Surrogate-model predictions

α-Al2O3, As occupying one Al site as a nearest neighbour of substitutional Si on the Al site / estimated HSE06 / binding energy in the neutral charge state 2.17 eV
bixbyite Sc2O3, Ag atom occupying a Sc site next to interstitial Be / ML-predicted HSE06 / binding energy (positive if they attract) (Ag_Sc(-2) + Be_i(0) → Ag_Sc–Be_i(-2)) 0.67 eV
fluorite CeO2, Ti at a site normally held by Ce immediately neighbouring a vacant O site / ML-estimated HSE06 / charge-neutral pair binding energy 0.54 eV
β-Ga2O3 in C2/m, single N interstitial and one S atom in place of a host O atom side by side / ML-predicted HSE06 (remark: shallow levels aren't counted) / +1/0 thermodynamic level (from VBM) 2.69 eV